Estimates only: a machine-learned model predicted what each named method would give, and no value below is a calculation or measurement. Some random noise has been added.

The table lists the estimated r2SCAN segregation energy per atom (most stable interface position minus a position inside the semiconductor) for the Zn interstitial at an interface site in the Ta (bcc)/Si(110) stack (remark: an idealized interface) as -2.6 eV.
Next is interstitial F at an interface site in the Hf₂Cu (relaxed from COD 1524980)/Si(110) stack (remark: an idealized interface), where estimated r2SCAN puts the minimum segregation energy (interface minus semiconductor interior, at the most favourable site) at about -1.6 eV.
For interstitial Al at the interface between Bi (arsenic type) and Si(111) (remark: an idealized interface), the best-site segregation energy at the estimated r2SCAN level of theory is about -1.89 eV.
The estimated r2SCAN number for the segregation energy (final minus initial energy as the dopant leaves the semiconductor interior for the best interface site) of Se on a host lattice site at the Si₃Ge(001) face beneath a layer of amorphous HfO₂ (remark: an idealized interface; a learned potential made the glass) is about -1.22 eV.
In estimated r2SCAN, the bulk-to-interface transfer energy (dopant energy at the best interface site minus that in the semiconductor) associated with C at a site normally held by Si at the buried interface of Pd (fcc)-covered Si(110) (remark: an idealized interface) is about -1.3 eV.
For the segregation energy (final minus initial energy as the dopant leaves the semiconductor interior for the best interface site) of the Cl_i defect at the buried interface of ScGe-covered Si(110) (remark: an idealized interface), estimated r2SCAN yields -3.3 eV.
If you need the segregation energy (best interface site versus semiconductor bulk, negative values favour pile-up) for Ga occupying one Si site at the Si(111) face beneath a layer of Fe₃Si (remark: an idealized interface), estimated r2SCAN gives about -0.78 eV.
Our estimated r2SCAN estimate of the segregation energy (final minus initial energy as the dopant leaves the semiconductor interior for the best interface site) for the Se_Si substitutional defect at the Si(001) face beneath a layer of NbB (remark: an idealized interface) is -1.4 eV.
With estimated r2SCAN, the segregation energy (best interface site versus semiconductor bulk, negative values favour pile-up) for Nb at an interstitial site at the plane of contact between Mo and Si(110) (remark: an idealized interface) is about -3.0 eV.
The estimated r2SCAN result for the interface segregation energy (lowest-energy interface site minus semiconductor bulk site) of the Bi-on-Ge substitution at an interface site in the Er₃Si₅ (AlB2 type with ordered vacancies)/Ge(001) stack (remark: an idealized interface) is -1.4 eV.
With the estimated r2SCAN functional, the interface segregation energy (referenced to the dopant inside the semiconductor, negative if the best interface site attracts it) for B at an interstitial site at the interface that Si(001) forms with amorphous SiₓGe₁₋ₓO₂ (x = 0.7) (remark: an idealized interface; a learned potential made the glass) works out to -3.2 eV.
In estimated r2SCAN, the segregation energy (dopant energy at the best interface site minus that inside the semiconductor) associated with the PtGe₂/Ge(001) heterointerface hosting the N_Ge substitutional defect (remark: an idealized interface) is -1.4 eV.
Question: For substitutional C in the interfacial region of TiSb/Si(001) (remark: an idealized interface), what is the segregation energy (final minus initial energy as the dopant leaves the semiconductor interior for the best interface site) in estimated r2SCAN? Answer: about -0.4 eV.
For reference, the estimated r2SCAN best-site segregation energy for a substitutional Se atom at the boundary between SiGe(001) and a film of HfSi (remark: an idealized interface) is -2.6 eV.
